A fitted model's guesses for known or invented materials (not calculations)

With ML-r2SCAN, we obtain for Ru8CuAl7O31 (I-43d, #220) an atomic volume of 10 Å3/atom.
With ML-r2SCAN+rVV10, we obtain for PtPd2Se6 (C2/m, #12) a T_vis of a 10 nm film of 21 %.